Properties predicted by machine learning for materials that may not exist (not calculations)

When the (001) facet of ScV₅C₂ [Immm] is calculated with ML-DFT (r2SCAN), the WF is 3.29 eV.

When the (10-14) facet of W₂TiC₂ [R-3m] is calculated with ML-DFT (r2SCAN), the WF is 4.06 eV.